Approximate values from a learned model for real and hypothetical materials (not first-principles results):

ML-HSE run on zirconium aluminum sulfide (Zr6Al2S) (space group No. 14) finished: estimated band gap = 0.00 eV